Estimates, from a fitted model

# ML-estimated volume per atom [Å³/atom]; ML-estimated Debye temperature θ_D [K]; ML-estimated fusion temperature [K]; ML-estimated coefficient of linear thermal expansion [ppm/°C]
Pt4Re3Sb3: 17.58 216 1631 7.9
BaMg2In0.4Pb1.6: 30.6 210 1049 18.3
BeO8Pb2V2: 13.93 298 1214 12.9
Cu2Mg2NiO2S2: 13.08 321 1443 14.5
SiC4In4H10: 13.16 260 556 21.8
Al2O25P6Sr4Zn3: 12.62 446 1486 11.7
Ba3Sc2Si3O12: 13.64 490 2074 8.2
K3O3Sc: 19.04 343 1294 21.1
SrBaGeS4: 26.3 233 1493 14.8
Ag2P2PbS7: 22.0 202 907 14.8
C9H8Br2S5: 14.63 195 440 30.2
Ba13F10H12O34Zr10: 14.20 338 1491 11.9
Bi2F2O9Rb2Te3 [#8]: 17.43 229 1005 17.4
CrH12O10Zn: 9.14 361 499 24.4
Ca5Ho8Mn4O27Si3: 12.63 449 1913 9.5
Nd2S2O: 21.0 297 1922 11.2